compound, space group, system, functional, remark, transition level ε(0/1−) measured from the VBM [eV]
CsTbZnSe3, Cmcm, N_Se defect, ML-HSE06, further charges may be stable; 4f levels left out, 0.43
CaMoO4, I41/a, Ca_Mo defect, ML-r2SCAN with HSE06 band edges, further charges may be stable, 2.16
GaSe2, P1, interstitial H, ML-r2SCAN+rVV10 with HSE06 band edges, further charges may be stable, 0.95
spinel MnIn2O4, -, V_In defect, ML-HSE06, further charges may be stable, 1.14